ML-r²SCAN+rVV10 predicts that AgMg(110) on Ga2O3(100) (β-gallia structure) (remark: this method failed a lab check) has a work of separation of 1.01 J/m².